Estimates from a network trained on simulations for known or invented materials:

## YAl2Tl9Sb6O18 in P-3m1
ML-r2SCAN results
electron effective mass in the ab plane: 0.42 m0

## ScAlN2 in P-4m2
ML-r2SCAN results
electron effective mass in the ab plane: 0.71 m0

## B3H18MgN2Na in P63/m
ML-r2SCAN results
electron effective mass in the ab plane: 0.72 m0

## CrCu2NdO4 in P-3m1
ML-r²SCAN+U results
electron effective mass in the ab plane: 1.13 m0

## KCuAsO4 in I-4
ML-r2SCAN results
electron effective mass in the ab plane: 12.9 m0

## FrCu3GeS in P3m1
ML-r²SCAN+rVV10 results
electron effective mass in the ab plane: 0.35 m0

## F6RaRe in R-3
ML-r2SCAN results
electron effective mass in the ab plane: 22.7 m0

## HfK2O12W3 in R-3m
ML-r2SCAN results
electron effective mass in the ab plane: 1.57 m0

## Ag2ScInO4 in P-3m1
ML-r2SCAN results
electron effective mass in the ab plane: 0.46 m0

## Cs2F12LiRh3 in R-3m
ML-r2SCAN results
electron effective mass in the ab plane: 4.5 m0

## CaO2 in R-3m
ML-r2SCAN results
electron effective mass in the ab plane: 1.53 m0

## Ag2GeMgS4 in I-42m
ML-r2SCAN results
electron effective mass in the ab plane: 0.231 m0

## AlGeNO2 in P63cm
ML-r2SCAN results
electron effective mass in the ab plane: 0.33 m0

## CaLi3N3Ti in R-3
ML-r2SCAN results
electron effective mass in the ab plane: 1.61 m0

## SrGa2Se4 (strontium selenogallate) in I422
ML-r²SCAN+rVV10 results
electron effective mass in the ab plane: 0.39 m0

## B3Cs2N3O in P42/m
ML-r2SCAN results
electron effective mass in the ab plane: 0.84 m0